According to ML-hybrid DFT (HSE06), monoclinic BaLi$_{2}$GeSe$_{3}$S (space group Cm) has an optical permittivity ε$_{opt}$ of 4.9.

According to ML-DFT (r2SCAN), BeAl2GeO6 (space group Pnma) has a r2SCAN-calculated ε$_{inf}$ of 3.2.

At the ML-hybrid DFT (HSE06) level, monoclinic Bi$_{2}$ZnCrO$_{6}$ (space group Cm) shows an optical permittivity ε$_{opt}$ of 5.7.

At the ML-r2SCAN and r2SCAN+rVV10 level, monoclinic RbYGeS$_{4}$ (space group P2$_{1}$/m) shows an optical permittivity ε$_{opt}$ of 4.5.

At the ML-r2SCAN+U and HSE06 level, monoclinic ZnLaCrTiO$_{6}$ (space group Pc) shows an optical permittivity ε$_{opt}$ of 5.1.

According to ML-DFT (r2SCAN), orthorhombic chromium(II) orthosilicate (space group Fddd) has an optical permittivity ε$_{opt}$ of 4.1.

According to ML-DFT (r2SCAN), orthorhombic Sc$_{7}$GaAl$_{24}$N$_{32}$ (space group Cmm2) has a r2SCAN-calculated ε$_{inf}$ of 4.9.

At the ML-hybrid DFT (HSE06) level, tetragonal Ac$_{3}$Tl$_{3}$Ag$_{3}$OF$_{13}$ (space group I4$_{1}$/amd) shows an optical permittivity ε$_{opt}$ of 2.9.

At the ML-hybrid DFT (HSE06) level, orthorhombic SrAl$_{2}$SiO$_{3}$N$_{2}$ (space group P2$_{1}$2$_{1}$2$_{1}$) shows an optical permittivity ε$_{opt}$ of 3.2.

According to ML-r2SCAN+U and HSE06, triclinic CaAg$_{2}$MnF$_{8}$ (space group P1) has an optical permittivity ε$_{opt}$ of 2.8.

At the ML-DFT (r2SCAN) level, rhombohedral K$_{2}$CdZr$_{3}$S$_{8}$ (space group R3m) shows a r2SCAN-calculated ε$_{inf}$ of 5.8.

According to ML-hybrid DFT (HSE06), monoclinic Sb$_{2}$GeRuO$_{8}$ (space group C2) has an optical permittivity ε$_{opt}$ of 5.6.

According to ML-r2SCAN+U and HSE06, cubic NFO (space group Fd$\bar{3}$m) has an optical permittivity ε$_{opt}$ of 5.3.

According to ML-DFT (r2SCAN), Sr6GaSb5 (space group P63/mcm) has a r2SCAN-calculated ε$_{inf}$ of 9.

At the ML-DFT (r2SCAN) level, SrCu2SiS4 (space group P3121) shows a r2SCAN-calculated ε$_{inf}$ of 6.2.

At the ML-DFT (r2SCAN) level, orthorhombic Cs$_{6}$Ti$_{18}$Ga$_{6}$O$_{47}$ (space group Cmmm) shows an optical permittivity ε$_{opt}$ of 4.1.

At the ML-DFT (r2SCAN) level, triclinic Na$_{5}$Ge$_{2}$Se$_{5}$ (space group P$\bar{1}$) shows a r2SCAN-calculated ε$_{inf}$ of 5.0.

At the ML-r2SCAN+U and HSE06 level, orthorhombic Np$_{3}$Sc$_{6}$Fe$_{3}$Si$_{10}$O$_{36}$ (space group Cmmm) shows an optical permittivity ε$_{opt}$ of 3.6.

According to ML-DFT (r2SCAN), rhombohedral Y$_{2}$Al$_{3}$Tl$_{8}$Fe$_{3}$O$_{24}$ (space group R32) has an optical permittivity ε$_{opt}$ of 5.9.

At the ML-hybrid DFT (HSE06) level, monoclinic AlHfBO$_{5}$ (space group C2/m) shows an optical permittivity ε$_{opt}$ of 3.4.

According to ML-DFT (r2SCAN), orthorhombic Zn$_{2}$GaPN$_{4}$ (space group Pmn2$_{1}$) has a r2SCAN-calculated ε$_{inf}$ of 5.1.

According to ML-HSE06, on the structure from r2SCAN+U, MnNb4NiO12 (space group C2) has an optical permittivity ε$_{opt}$ of 4.9.

According to ML-DFT (r2SCAN), rhombohedral BaCaH$_{4}$O$_{4}$ (space group R3m) has an optical permittivity ε$_{opt}$ of 2.8.

At the ML-DFT (r2SCAN) level, rhombohedral CdSn(FeO$_{3}$)$_{2}$ (space group R$\bar{3}$) shows an optical permittivity ε$_{opt}$ of 5.1.